Estimates, from a fitted model

# ML-estimated nanoindentation hardness [GPa]; ML-estimated bulk modulus [GPa]; ML-estimated formation energy [eV/atom]; ML-estimated thermal conductivity [W m⁻¹ K⁻¹]
Cu3 Pb1: 3.5 98 0.06 61
Ga2Ru3: 6.7 224 -0.26 15
Si2 Sn1: 6.5 74 0.04 35
SrPrNaS3: 2.2 47.3 -2.16 1.9
Cr1 Ir1 Ta1: 11 282 -0.35 7.9
Ta1 Tb1 V1 W1 Zr1: 4.4 116 -0.04 12
Ag5 Sn1: 2.3 88 -0.02 64
Be1 Co1 Nb1: 13 201 -0.25 20
Ge3 Hf5 Pd1: 6.0 147 -0.81 7.9
Ho2 La1 O7 Ta1: 9 146 -3.73 1.1
Ga6 P1: 3.6 59 -0.13 17
Er1 La2 Na1 Se5: 2.3 51 -2.05 0.9
Pr0.9Nd0.1Zn: 1.6 49.7 -0.36 10
Ba2 Bi2 Se3 Te2: 1.1 37.0 -1.12 0.63
Ta0.93P0.07: 6.5 211 -0.15 13
Ru2Hf0.63Nb0.37: 6.9 245 -0.38 13